Task: estimate the ML-r²SCAN result for glassy barium silicon calcium oxide (Ba₀.₆₂Si₀.₂₄Ca₀.₁₄O₁.₂₄) (remark: a learned potential made the glass).
Answer: zero-frequency dielectric constant 14.5